crystal	symmetry	theory	formation energy per atom [eV per atom]
AuNiMn$_{2}$N	R$\bar{3}$m	ML-r2SCAN meta-GGA	-0.4
Au$_{3}$Tl$_{6}$Ti$_{8}$C$_{4}$	I4mm	ML-r2SCAN meta-GGA	-0.5